Estimated by a model fitted to DFT

When the Te(10-10)/Ar(100) interface is calculated with surrogate r²SCAN+rVV10, the ideal work of separation is 0.1 J m-2.

When the Mo(110)/AgInSe2(101) interface is calculated with surrogate r²SCAN+rVV10 (remark: this method failed a lab check: work of separation), the ideal work of separation is 2.4 J m-2.